About these data: all values are estimated by a machine-learned model of the named method and are neither calculated nor measured. Some random noise has been added.

The ML-predicted HSE06 result for the pair stabilization energy (energy saved by combining two neutral defects into a neutral complex) of the first-neighbour pair formed by substitutional Cd on the Si site and interstitial vanadium in SiGe (F-43m) is 1.6 eV.
Based on ML-predicted r2SCAN, the interface segregation energy for an extra Mo atom between lattice sites sitting between the Sc3Si5 film and the Si(001) surface (remark: an idealized interface) is estimated at -1.8 eV.
The ML-predicted r2SCAN prediction for the interfacial segregation energy (energy at the preferred interface site, taking the semiconductor interior as zero) of the F_i defect at the interface of TiNi2Ga on Si(001) (remark: an idealized interface) is about -1.5 eV.
ML-predicted HSE06 defect-pair binding energy for the nearest-neighbour configuration of a single Bi atom replacing Se and an adsorbed Cu atom in monolayer WSe2 (remark: all defects neutral): 1.2 eV.
Evaluating the complex binding energy (sum of the two neutral formation energies minus that of the neutral pair) for Fe at an interstitial site next to an interstitial Fe atom in hexagonal La2O3 with ML-predicted HSE06 gives 1.2 eV.
We report the ML-predicted r2SCAN interfacial segregation energy for V3Ge on Si(001) with the S interstitial at the interface (remark: an idealized interface) as 0.1 eV.
Estimated interfacial work of separation for the CuZn(110)/A-type sesquioxide-type La2O3(0001) boundary decorated with 5.3 atoms of Cl per square nanometre (remark: not checked against measurements) (ML-predicted r2SCAN): 0.5 J/m².
Q: What is the ML-predicted HSE06 trap binding energy (last interstitial only, all species neutral, positive if trapped) for the vacancy-centred Sn4V cluster in germanium with the Au interstitial attached? A: 2.9 eV.
